Within ML-r2SCAN meta-GGA, NaSrSb (Pnma, orthorhombic) (remark: without LO-TO splitting) is found to have an ω_max(Γ) of 176 cm^-1.
The (110) surface of Zr3Ga2Ir2 (I4/mmm) was studied in ML-r2SCAN meta-GGA, where its E_surf equals 1.50 J/m².